A fitted model's guesses (not calculations)

ScFeGe (P4/nmm) was studied in ML-DFT-r2SCAN, where its room-temperature resistivity equals 53 μΩ·cm. Within ML-DFT-r2SCAN, Ir₃Ta₃Li₆O₁₄ (I4/mmm) is found to have a heat of formation of -2.2 eV atom⁻¹. Al at infinite dilution in alpha-chromium metal was studied in ML-DFT-r2SCAN, where its solution energy relative to the elemental solute equals -0.4 eV. Within ML-RPBE, the (111) surface of SrAl2O4 (P21/c) is found to have an adsorption energy of atomic nitrogen at the GGA-RPBE level of 1.5 eV. the TiRh₃/Si(111) interface, with segregated Sb was studied in ML-DFT-r2SCAN, where its interfacial energy equals -0.8 J m⁻². Within ML-r2SCAN+rVV10, a neutral missing iron atom in FeNa₂S₂ (Ibam) (Fe-rich) is found to have a formation energy of 1.2 eV. Within ML-r2SCAN+rVV10 with HSE06 band edges, the Mg-terminated KMgF₃(001) (cubic perovskite type)/Ru(0001) interface is found to have a barrier height Φ_Bn of 4.7 eV. Within an ML model of a learned potential, a-Te₀.₇₇Sb₀.₂₃ is found to have a volumetric mass density of 6.1 g/cm³. Within ML-r2SCAN+rVV10, Al₄SrBaSe₈ (P4/mmm) (at 300 K) is found to have a lattice thermal conductivity κ_pure of isotopically pure material of 1.8 W m⁻¹ K⁻¹. Within ML-r2SCAN+rVV10, GaSiB₃ (C2/m) (at 300 K) is found to have a lattice thermal conductivity κ_pure of isotopically pure material of 25 W m⁻¹ K⁻¹. RbZn2(NiO3)Cl2 (P-1) was studied in ML-DFT-r2SCAN (remark: without LO-TO splitting), where its maximum zone-center phonon frequency (no LO-TO splitting) equals 707 1/cm. Hf₂Al₂Sr₃SiO₁₂ (I4₁/acd) was studied in ML-DFT-HSE06, where its predicted band gap equals 6.0 eV. Within an ML model of a dielectric-dependent hybrid + SOC, the β-Al₀.₇₅In₀.₂₅GaO₃/β-Al₁.₂₅In₀.₂₅Ga₀.₅O₃ interface, coherently strained to (001)-oriented β-Al₁.₂₅Ga₀.₇₅O₃ (remark: this method failed a lab check) is found to have a valence band step from β-Al₁.₂₅In₀.₂₅Ga₀.₅O₃ to β-Al₀.₇₅In₀.₂₅GaO₃ of 0.2 eV. A neutral missing oxygen atom in TaIr₂RuSr₄O₁₂ (R3̄) (O-rich) was studied in ML-DFT-r2SCAN, where its formation energy equals 4.1 eV. An indium antisite on the thulium site in InTmSrO₄ (Pmc2₁) was studied in ML-r2SCAN with HSE06 band edges (remark: further charges may be stable; 4f levels left out), where its (+1/0) defect level above the top of the valence band equals 0.6 eV. Nd8Sn3BiRu8 (P4/mmm) was studied in ML-DFT-r2SCAN, where its shear modulus equals 44 GPa.